formula, space group, case, method, remark, result
IrSi (011) on a TiO2 (100) (P42/mnm) substrate, -, -, ML-r2SCAN+rVV10, this method failed a lab check, work of interfacial separation 1.10 J/m²
Fe11O16, P-4m2, -, ML-HSE06, -, estimated band gap Eg 0.44 eV
Sr5Cu2Ga, I4/mcm, -, ML-r2SCAN, -, elastic shear modulus 12.4 GPa
Sr5InGa5, P-6m2, -, ML-r2SCAN, -, unscreened plasma frequency 2.53 eV
Sr2PbHfO6, Fm-3m, "(110) surface plane, from the bulk band edges", ML-HSE06, -, E_vac − E_VBM 7.27 eV
monolayer SnSe on Fe(100), -, -, ML-r2SCAN+rVV10, -, unrelaxed interfacial cleavage energy 3.08 J/m²
Zn2SnSiN4, Pmn21, "(010) surface plane, from the bulk band edges", ML-HSE06, -, E_vac − E_VBM 6.11 eV
"β-AlGaO3/β-Al0.75In0.5Ga0.75O3 heterostructure, coherently strained to (001)-oriented β-AlIn0.25Ga0.75O3", -, -, an ML model of a dielectric-dependent hybrid+SOC, this method failed a lab check, valence band offset (β-AlGaO3 relative to β-Al0.75In0.5Ga0.75O3) -0.27 eV
Ca4In(SH)S5, R-3m, -, ML-r2SCAN+rVV10, -, average electron effective mass 0.40 m_e
Au (111) on an AlF3 (10-11) substrate, -, -, ML-r2SCAN+rVV10, this method failed a lab check, work of interfacial separation 0.27 J/m²
Ti3Cu4 contact on CdSe (0001), -, -, ML-r2SCAN, -, interfacial energy -0.51 J/m²
KCuP2Se5, P21/c, -, ML-HSE06+D3, -, estimated band gap Eg 2.29 eV
As2HgSnTeS3, Cm, -, "ML-HSE06 with spin-orbit coupling where it matters, averaged at 300 K, over all directions", -, ⟨mh*⟩ (HSE06) 0.44 m_e
RuBeGe, I4mm, -, ML-r2SCAN, -, elastic shear modulus 156 GPa
amorphous Sb74Ta17Y9 oxide, -, -, ML-r2SCAN, a learned potential made the glass, E_form -2.09 eV/atom
BaNa2BrF5, P4/nmm, -, ML-HSE06, -, clamped-ion dielectric permittivity ε(∞) 2.29
AsCrGeO5, Pbam, -, ML-r2SCAN+U, -, ΔEf -1.77 eV/atom
Zr2Al2Si6Au, Pmmn, (011) surface plane, ML-PBEsol, -, E_vac − EF 4.50 eV
Ag2Al2TeS3, C2, "Te vacancy, in the growth that favours it most", ML-r2SCAN+rVV10 with HSE06 band edges, further charges may be stable, defect formation energy at mid-gap 2.34 eV
fcc rhodium, -, dilute-limit Cr incorporation, ML-r2SCAN, -, E_sol relative to the pure solute element -0.57 eV
Hf0.67Al0.24Si0.05La0.04O1.86 glass, -, -, ML-r2SCAN+rVV10, a learned potential made the glass, E_form -3.59 eV/atom
Zn14Cr2Si15Hg7, P63/mcm, "pair of Si_Zn and Zn_Si antisite defects, charge: 0", ML-r2SCAN, -, antisite pair formation energy (nearby sites) 0.18 eV
Ga5Se72Si8Te15 glass, -, -, ML-r2SCAN+D3, a learned potential made the glass, E_form -0.12 eV/atom
ThTa4Te8, P63/mmc, -, ML-r2SCAN, -, elastic shear modulus 39.3 GPa